Approximate values: calculated results with some random noise added.

Based on approximate r2SCAN, the lowest obtained energy ΔE$_{min}$ at 4.5 Å defect spacing and charge 0, measured from the closest-pair configuration for a Si$_{\mathrm{Ga}}$-Be$_{\mathrm{Ga}}$ pair in wurtzite GaN is estimated at about 0.2 eV.
Within the approximate HSE06 approximation, the association energy for neutral defects (> 0 is attractive) for a P$_{\mathrm{Se}}$-P$_{\mathrm{Se}}$ pair in 2H-WSe$_2$ (P6$_3$/mmc) (remark: P_Se–P_Se(0) has its parts in two layers) takes the value about 0.08 eV.
Next is MoS2 on PdSe2, where approximate r2SCAN+rVV10 with HSE06 band edges puts the conduction band step from PdSe$_2$ to MoS$_2$ at about -0.65 eV.
The electron SBH shift that approximate HSE06 + spin-orbit coupling assigns to In in a void of the film (site 2, with 1 Mo and 7 Si as neighbours) at a contact of amorphous Mo0.33Si0.67 on Si, sample 3 is about -0.1 eV.
Next is a TiAlN$_2$(001) [P4/mmm] [rock salt (100)]/Y$_2$SiO$_5$(10-1) [C2/c] Schottky contact (remark: this method failed a lab check: a barrier's change between two metals on one substrate), where approximate r2SCAN+rVV10 with HSE06 band edges puts the hole barrier height at 4.84 eV.
With exchange and correlation described by approximate HSE06, the E$_{rel}$ (In site, In$_{0.25}$Ga$_{0.75}$N interior, main interface site = 0) for Mg substituting for Ga or In at the In$_{0.25}$Ga$_{0.75}$N/GaN(0001) interface (2.85×10¹⁴ per cm²) is 0.02 eV.
Evaluating the metastable E(+/0) - E$_{VBM}$ for a v$_{\mathrm{O}}$-Zn$_{\mathrm{Ga}}$ pair in β-Ga$_2$O$_3$ (C2/m) with approximate HSE06 gives about 3.9 eV.
Method: approximate r2SCAN+rVV10 with HSE06 band edges; property: electron barrier height; structure: a SrSn(010) [Cmcm]/YNiBi(110) [F-43m] Schottky contact (remark: this method failed a lab check: a barrier's change between two metals on one substrate); value: 0.31 eV.
